Surrogate-model predictions

Diffusion of interstitial Fe in 4H-SiC (q = +1) was studied in estimated DFT (r2SCAN), where its migration barrier equals 2.35 eV.
B migration by the interstitial mechanism in GeO2 [P3121] (α-quartz, charge -1) was studied in estimated DFT (r2SCAN), where its migration barrier equals 2.21 eV.